Right, the ML-estimated Debye characteristic temperature of Sb<sub>2</sub>Se<sub>0.05</sub>Te<sub>2.95</sub> is 161 kelvin.
Take the ML-estimated thermal conductivity of Zn2FeF6 to be 3.63 W m⁻¹ K⁻¹.
Recall: the ML-estimated band gap of CsGe<sub>0.16</sub>Bi<sub>1.84</sub> is 0.03 eV.
As discussed, the ML-estimated formation enthalpy of barium diboride is -0.23 eV/atom.
At 300 K, K<sub>4</sub>(SnTe<sub>5</sub>)<sub>3</sub> has an ML-estimated bandgap of 0.65 electronvolts.
The room-temperature ML-estimated bandgap for Al0.06Ga0.94Sb is approximately 0.8 eV.
Yes — the room-temperature ML-estimated static dielectric constant of Nd<sub>2</sub>SrFe<sub>2</sub>O<sub>7</sub> is 25.8.
Moreover, GeS<sub>0.52</sub>Se<sub>0.48</sub> (Pnma, #62) has an ML-estimated direct gap of 1.03 electron volts.
So the ML-estimated polycrystalline bulk modulus of Ba0.1Na0.9Fe2As2 is 59 gigapascals.
Cu<sub>3</sub>Sb<sub>2</sub>, ML-estimated enthalpy of formation: 0.14 eV/atom (RT)
Meanwhile, the ML-estimated bandgap of P21/c Pd2P2S6 is 1.97 electron-volts.
Property summary for Sr<sub>2</sub>KIO<sub>6</sub>: ML-estimated highest optical phonon frequency, 770 cm⁻¹.